The following values are all machine-learning estimates of the named functional's results, rather than calculations or measurements. Some random noise has been added.

The pair binding energy (energy of the isolated neutral defects minus that of the neutral pair) that ML-predicted HSE06 assigns to one Ti atom in an interstitial position next to Co occupying one Si site in Si (Fd-3m) is 2.0 eV.
Property: pair binding energy (energy of the isolated neutral defects minus that of the neutral pair); system: Ni at an interstitial site immediately neighbouring As at a site normally held by B in BN (P63/mmc); ML-predicted HSE06 value: 2.1 eV.
The value we adopt for the ML-predicted HSE06 defect-defect binding energy of the V_W defect adjacent to vanadium substituting for W in monolayer WS2 (remark: all defects neutral) is 0.0 eV.
Estimated neutral-pair binding energy (positive when the pair is more stable than its separate neutral parts) for SiGe, ordered as zinc blende (the real alloy is random) containing the C-on-Ge substitution and Hf on the Ge sublattice as nearest neighbours (ML-predicted HSE06): about 0.65 eV.
Question: For C on the As sublattice adjacent to the Cl_As substitutional defect in AlAs (F-43m) (remark: all defects neutral), what is the pairwise binding energy in ML-predicted HSE06? Answer: 2.02 eV.
Using ML-predicted r2SCAN, we find that the relaxed work of adhesion for a layer of Cu(111) on a substrate of cuprite-type Cu2O(111) with S at 11.8 atoms per nm² sandwiched between them (remark: not checked against measurements) is 0.7 J/m².
In this work, the pair binding energy (energy of the isolated neutral defects minus that of the neutral pair) for a pair of adjacent defects in ZrO2 comprising Cr at an interstitial site and Re on the Zr sublattice at the ML-predicted HSE06 level is about 5.3 eV.
Based on ML-predicted HSE06, the defect binding energy (pair and separate parts all uncharged, positive means bound) for the first-neighbour pair formed by Ta at an interstitial site and substitutional As in Si (Fd-3m) is estimated at 0.4 eV.
The ML-predicted r2SCAN number for the dopant segregation energy of the P-on-Si substitution at the boundary between Si(110) and a film of TaB (remark: an idealized interface) is -1.2 eV.
In ML-predicted HSE06, the interstitial-to-cluster binding energy associated with a vacant site bordered by four S in substitutional positions in germanium after capturing the O interstitial (remark: all defects neutral) is 1.17 eV.
The ML-predicted r2SCAN number for the interfacial work of separation (both surfaces relaxed, impurity retained by the one that binds it more strongly) of an overlayer of Ag(111) on rutile-type GeO2(101) with O at a dose of 1.3e15 cm^-2 at the buried interface (remark: not checked against measurements) is 0.1 J/m².
The short answer is that the ML-predicted r2SCAN best-site segregation energy (interface minus semiconductor interior) for a substitutional N atom at the buried interface of Sr (fcc)-covered Si(110) (remark: an idealized interface) is -3.9 eV.
If you need the binding energy for germanium with the C interstitial sitting right next to Zn at an interstitial site (remark: all defects neutral), ML-predicted HSE06 gives about 1.7 eV.
Checked the ML-predicted HSE06 binding energy (separated minus paired, all defects neutral) for a single O interstitial and Ta at an interstitial site side by side in Si (Fd-3m) and got about 0.5 eV.
According to ML-predicted r2SCAN, the film-substrate work of separation (including relaxation, with the impurity remaining on the surface where it is more stable) for Ir(001) bonded to TiO2-ended cubic perovskite-type BaTiO3(001) with 3.2 atoms of B per square nanometre in between (remark: not checked against measurements) equals 1.4 J/m2.
ML-predicted r2SCAN+rVV10 interfacial work of separation for BaO-ended BaZrO3(001) (cubic perovskite structure) coated with Sr(001), with an amount of N equivalent to 1 ML at the boundary (remark: this method failed a lab check: a work of adhesion's change between two substrates): 0.52 J/m2.
The dopant segregation energy (positive if the dopant prefers the semiconductor interior to every interface site) that ML-predicted r2SCAN assigns to an interstitial Ni atom at the Sc5Si3/Si(111) interface (remark: an idealized interface) is about -1.9 eV.
